Estimated by a model fitted to DFT

Compound	Space group	System	Theory	Remark	Result
baddeleyite (zirconium(IV) oxide)	-	Mn_i-Si_Zr complex	ML-estimated HSE06	-	binding energy (positive if they attract) (Si_Zr(-1) + Mn_i(-1) → Si_Zr–Mn_i(-2)) 1 eV
3C-carborundum	F-43m, #216	V_C-mediated Sn_C diffusion, charge state +2	ML-r2SCAN	-	migration barrier 7.44 eV
AlN (aluminium nitride)	-	Zr_Al-Mo_Al complex	estimated HSE06	shallow levels aren't counted	transition level below conduction band (+2/+1) 2.88 eV
HfO2 (hafnium(IV) oxide)	Pca21, #29	C_i-W_Hf complex	surrogate HSE06	-	binding energy (positive if they attract) (W_Hf(+1) + C_i(0) → W_Hf–C_i(+1)) 1.41 eV
A-lanthanum sesquioxide	-	Ta_La-Al_La complex	ML-estimated HSE06	-	binding energy (positive if they attract) (Al_La(0) + Ta_La(+2) → Al_La–Ta_La(+2)) 0.43 eV
2H-tungsten(IV) selenide	-	Li_W-Ga_W complex	estimated HSE06	-	binding energy (positive if they attract) (Ga_W(0) + Li_W(0) → Ga_W–Li_W(0)) 1.26 eV
hafnon (hafnium(IV) silicate)	-	N_O-Mg_Si complex	ML-predicted HSE06	-	binding energy (positive if they attract) (Fermi level at the conduction band's bottom) -1.54 eV
corundum (aluminum(III) oxide)	-	C_O-Be_Al complex	surrogate HSE06	shallow levels aren't counted	transition level above valence band (-2/-3) 5.41 eV